Estimated by a model fitted to DFT

Immm Na2PtO2(011) on P-3m1 MgCl2(0001) was studied in ML-predicted r2SCAN+rVV10, where its ideal work of separation (W_sep) equals 0.27 J m-2.
I-4 ZnGa2Te4(100) on Fm-3m AgBr(100) was studied in ML-predicted r2SCAN+rVV10, where its ideal work of separation (W_sep) equals 0.35 J m-2.
P6/mmm TaB2(0001)/Im-3m W(100) was studied in ML-predicted r2SCAN+rVV10, where its ideal work of separation (W_sep) equals 5.81 J m-2.
I4/mmm Ba2SnO4(001)/Fm-3m K2Te(111) was studied in ML-predicted r2SCAN+rVV10, where its ideal work of separation (W_sep) equals 0.3 J m-2.
Fd-3m LaMg2(110)/Pnma ThSe2(101) was studied in ML-predicted r2SCAN+rVV10 (remark: this method failed a lab check: work of separation), where its ideal work of separation (W_sep) equals 1.27 J m-2.
Within ML-predicted r2SCAN+rVV10, P-6m2 NbN(10-11) on P31c Si3N4(10-10) (remark: this method failed a lab check: work of separation) is found to have an ideal work of separation (W_sep) of 3.21 J m-2.
Within ML-predicted r2SCAN+rVV10, F-43m ZnSe(111)B/Fm-3m Li2Te(111) is found to have an ideal work of separation (W_sep) of 0.82 J m-2.
Within ML-predicted r2SCAN+rVV10, Pm-3m MgAu(100)/I4/mmm Mn2Au(001) is found to have an ideal work of separation (W_sep) of 3.18 J m-2.
Within ML-predicted r2SCAN+rVV10, Pm-3m NdHg(110)/Pnma Cr3C2(100) is found to have an ideal work of separation (W_sep) of 3.17 J m-2.
P-6m2 WC(10-11)/P4_2/mnm SnO2(101) was studied in ML-predicted r2SCAN+rVV10 (remark: this method failed a lab check: work of separation), where its ideal work of separation (W_sep) equals 4.03 J m-2.
Fm-3m YB12(111)/P4_2/mnm IrO2(101) was studied in ML-predicted r2SCAN+rVV10, where its ideal work of separation (W_sep) equals 4.09 J m-2.
Within ML-predicted r2SCAN+rVV10, R-3m Sb(0001)/I4/mcm Cr5B3(112) is found to have an ideal work of separation (W_sep) of 2.22 J m-2.
Within ML-predicted r2SCAN+rVV10, a Pt(111) coating on Sn-terminated Zr2SnC(0001) (211 MAX type) (remark: this method has passed no lab check, and failed one on pairs that react) is found to have a separation work of 3.71 J m-2.
Within ML-predicted r2SCAN+rVV10, I4_1/amd Sn(110)/P4mm PbTiO3(210) (remark: this method failed a lab check: work of separation) is found to have an ideal work of separation (W_sep) of 0.87 J m-2.
Within ML-predicted r2SCAN+rVV10, Pm-3m CoAl(110)/P-4m2 AlInP2(112) [zincblende (110)] (remark: this method failed a lab check: work of separation) is found to have an ideal work of separation (W_sep) of 2.08 J m-2.
an Al(001) coating on ZnGa2O4(001) (spinel type) was studied in ML-predicted r2SCAN+rVV10 (remark: this method failed a lab check: a work of adhesion's change between two substrates), where its separation work equals 1.46 J m-2.
P21212 Pd7Se4(110) on P63/mmc Mo2GaC(0001) was studied in ML-predicted r2SCAN+rVV10, where its ideal work of separation (W_sep) equals 3.79 J m-2.
Within ML-predicted r2SCAN+rVV10, I4/mmm Y2BiO2(001)/Pbam Ru5Si3(100) is found to have an ideal work of separation (W_sep) of 2.79 J m-2.
a Zr(0001) coating on MoO2(100) (tugarinovite type) was studied in ML-predicted r2SCAN+rVV10 (remark: this method has passed no lab check, and failed one on pairs that react), where its separation work equals 3.74 J m-2.
Pm-3m SrHg(100) on Fm-3m Li2S(110) was studied in ML-predicted r2SCAN+rVV10 (remark: this method failed a lab check: work of separation), where its ideal work of separation (W_sep) equals 0.83 J m-2.
Within ML-predicted r2SCAN+rVV10, Fd-3m YNi2(111) on P4/nmm HfSiS(001) is found to have an ideal work of separation (W_sep) of 1.93 J m-2.
I4/mcm Ta2Ni(211)/Fm-3m CaF2(111) was studied in ML-predicted r2SCAN+rVV10 (remark: this method failed a lab check: work of separation), where its ideal work of separation (W_sep) equals 0.86 J m-2.
Within ML-predicted r2SCAN+rVV10, R-3m Sb2Te2Se(0001)/F-43m ZnTe(111)A is found to have an ideal work of separation (W_sep) of 0.32 J m-2.
Fd-3m Ge(110) on Fm-3m Mg2Sn(111) was studied in ML-predicted r2SCAN+rVV10, where its ideal work of separation (W_sep) equals 1.09 J m-2.